Surrogate-model predictions

According to ML-estimated DFT-HSE06, a defect pair of carbon on the nitrogen site and silver on the aluminum site in wurtzite AlN (remark: shallow levels aren't counted) has a (-/2-) double acceptor level above the valence band of 2.43 eV.

According to estimated DFT-HSE06, a defect pair of a carbon vacancy and cadmium on the carbon site in 4H-SiC has a pairing energy (Cd_C⁻ + V_C²⁺ -> (Cd_C–V_C)⁺, energy released on pairing) of 3.15 eV.

According to ML-DFT-HSE06, diffusion of tin-site lutetium via tin vacancies in rutile SnO₂ (#136) (5- charge state) has a migration barrier of 3.06 eV.

According to ML-DFT-HSE06, a defect pair of fluorine at an interstitial site and rhenium on the hafnium site in monoclinic HfO₂ (#14) has a pairing energy (Re_Hf²⁺ + Fᵢ⁻ -> (Re_Hf–Fᵢ)⁺, energy released on pairing) of 0.64 eV.